Q: What does ML-r²SCAN give for Ru15B24P (space group P3m1)?
A: The atomization energy per atom is 6.49 eV/atom.

Task: estimate the ML-r²SCAN result for Cd3Si4Ag20Se (space group I4/m).
Answer: absorption cross section per unit volume of a small sphere in water from 400 to 700 nm 18.1 μm²/μm³

Q: What does ML-r2SCAN+rVV10 give for Li4PbBr6 (space group R-3c)?
A: The maximum phonon frequency is 341 1/cm.

Q: What does ML-r²SCAN give for LaSc4Si2 (space group P4_2/mnm)?
A: The absorption cross section per unit volume of a small sphere in water from 700 to 1350 nm is 5.60 μm²/μm³.

Task: estimate the ML-r²SCAN result for Mn7AlZn3Ge4 (space group R-3m).
Answer: ε_2^inter(0.5 eV) 50

Task: estimate the ML-r2SCAN shifted to the HSE06 gap + spin-orbit coupling result for NpSe2Br2 (space group C2/m).
Answer: refractive index along the c axis at 589 nm 2.53

Q: What does ML-r2SCAN+U give for PbBiNi2O6 (space group R3)?
A: The magnetization is 0.075 T.

Task: estimate the ML-r2SCAN + spin-orbit coupling result for BaScF5 (space group C2/c).
Answer: coefficient α of the SOC-induced valence-band spin splitting 0.0000 eV Å

Q: What does ML-r2SCAN+U give for Co4Ni2HF11 (space group Cm)?
A: The transverse acoustic velocity is 2.60 km/s.

Q: What does ML-r2SCAN+U give for C4H20MnN2O10S2 (space group P-1)?
A: The estimated rate of change of the minimum vertical gap with the natural logarithm of volume is 1.06 eV.

Task: estimate the ML-r²SCAN result for a neutral vacancy on the arsenic sublattice in InAsO4 (indium arsenate) (space group Cmcm) (As-rich limit).
Answer: unrelaxed E_form 13.1 eV

Q: What does ML-r²SCAN give for Ag2NaInS4 (space group I-4)?
A: The vibrational free energy at 100 K is 23.4 meV atom⁻¹.

Task: estimate the ML-r²SCAN result for Sc2Ru3 (space group Cmce).
Answer: reflectivity (650 nm) 61.0 %

Task: estimate the ML-r2SCAN+U result for Al3TeO8 (space group P6_3mc).
Answer: Debye temperature Θ_D based on the mean phonon frequency ⟨ω⟩ 867 K

Task: estimate the ML-r2SCAN+rVV10 and r2SCAN result for Mg2TeO (space group P3m1).
Answer: highest piezoelectric d constant for shear deformation 21.7 pC/N

Q: What does ML-r2SCAN+rVV10 give for LiHoS2 (space group R-3m)?
A: The ρ is 4.91 g/cm3.

Task: estimate the ML-r²SCAN result for Sc2GaS (space group R3m).
Answer: ε_2^inter(2 eV) 15.2

Q: What does ML-r²SCAN give for LaPb3 (space group Pm-3m)?
A: The root-mean-square Fermi velocity is 8.4 ×10⁵ m/s.

Task: estimate the ML-r2SCAN+rVV10 result for HoAs8Se11 (space group P3_121).
Answer: vibrational free energy at 600 K -201 meV atom⁻¹

Task: estimate the ML-r²SCAN result for La2CuBaAs2O2 (space group Pmma).
Answer: reflectivity (633 nm) 23.7 %

Task: estimate the ML-r²SCAN result for Ag5Se2F (space group Cm).
Answer: DOS(E_F) 0.087 per eV per atom

Q: What does ML-r²SCAN give for Hf2Pb2N (space group P-3m1)?
A: The reflectivity (633 nm) is 60.3 %.

Task: estimate the ML-HSE06 result for CsNdMo2O8 (space group P2/c) (remark: 4f levels left out).
Answer: estimated direct band gap 5.03 eV

Q: What does ML-r2SCAN+U give for CaV2O4 (space group Imma) (at 300 K)?
A: The heat-capacity-weighted mean anharmonic linewidth relative to frequency (%) is 1.44.